Estimated by a model fitted to DFT

monoclinic ZrO2 (P21/c), Al on Zr's site next to Ta on Zr's site / ML-predicted hybrid DFT (HSE06) (remark: shallow levels aren't counted) / transition level above valence band (+1/0): 0.71 eV
monoclinic HfO2 (P21/c), Fe on Hf's site next to interstitial Co / ML-hybrid DFT (HSE06) (remark: shallow levels aren't counted) / transition level above valence band (+2/+1): 1.51 eV